A fitted model's guesses for materials that may not exist.

Crystal; Space group; Theory; Debye temperature [K]
Ti3AuIn2; P21; ML-r2SCAN; 322
Sr3La2YB3O12; Cm; ML-r2SCAN; 433
Bi7NiSb24S48; Cm; ML-r2SCAN+rVV10; 200
Na4GeS4; Pnma; ML-r2SCAN; 281
Ra2MgSnAt4F6; P-1; ML-r2SCAN+rVV10; 165
AgCu; Pm-3m; ML-r2SCAN; 241
Cr2MoSi6; C222; ML-r2SCAN; 795
Sr5Se4S; Immm; ML-r2SCAN+rVV10; 288
Ba2DyAu3; Cmmm; ML-r2SCAN; 146
CaTiIn(PO4)3; R3c; ML-r2SCAN; 563
La3Ir4Ge4; Immm; ML-r2SCAN; 268
TmPdGe; Pnma; ML-r2SCAN; 287
ScCaCu2; Pmmn; ML-r2SCAN; 276
Ba2Cu2Te2S; C2/m; ML-r2SCAN+rVV10; 213
FeNa2AuN; P4/mmm; ML-r2SCAN; 308
YH2IO6; P21/c; ML-r2SCAN+rVV10; 426
Ti2TaTe6; C2/m; ML-r2SCAN+rVV10; 185
Ca2Ni2Cu; Immm; ML-r2SCAN; 327
SrCa3O8; P4/mnc; ML-r2SCAN; 521
Sc5Au3; P4/mmm; ML-r2SCAN; 272
Pd4MgZn3; R-3m; ML-r2SCAN; 259
Ti2Fe3CuPt4Rh18; R-3m; ML-r2SCAN; 417
Pr3Nb3Ag3Ge3B4; C2/m; ML-r2SCAN; 372
BaAl8Hg2Au2; I4/mmm; ML-r2SCAN; 264
Ho6MgTe2; P-62m; ML-r2SCAN+rVV10; 212
Ga4Fe2Co5Ge2Pd5; P3m1; ML-r2SCAN; 324
TiBiS4; P2/m; ML-r2SCAN+rVV10; 240
FePd6La; P4/mmm; ML-r2SCAN; 278
PAu7F6; Amm2; ML-r2SCAN; 137
La8NTe3O3; R-3m; ML-r2SCAN+rVV10; 266
Ba5Y3Al3In6Sn8; P-3m1; ML-r2SCAN; 220
Li7GaCr6O14; R-3; ML-r2SCAN+U; 718